Machine-learning estimates, not calculations

- α-Al2O3 [R-3c], Cr at an interstitial site adjacent to Cl occupying one O site: estimated HSE06 energy gain upon Cl_O(+1) + Cr_i(+1) → Cl_O–Cr_i(+2) -0.27 eV